At the ML-r2SCAN level, Sc(CO3)F (P-62m) shows a maximum longitudinal piezoelectric coefficient e33* of 0.53 C/m².
According to ML-r2SCAN, Sc2Rh3Al (P-3m1) has a plasmonic quality factor −ε1/ε2 at 633 nm of 0.34.
At the ML-r2SCAN level, SrMg2Mo3O12 (R-3c) shows a Young's modulus of 71 GPa.
At the ML-r2SCAN level, SmIn4Ga3Se6O3 (P-1) shows a refractive index n of 2.78.